Rough figures, taken from calculations and perturbed at random

With approximate DFT-HSE06, we obtain for a P–Cl defect pair (P(C)–Cl(C)) in 4H-SiC (space group P6_3mc) a (+2/+1) defect level above the top of the valence band of 2.62 eV.

With approximate DFT-HSE06, we obtain for an Y–La defect pair (Y(Al)–La(Al)) in α-Al2O3 (space group R-3c) a pairing energy (neutral defects, isolated defects minus complex) of 0.22 eV.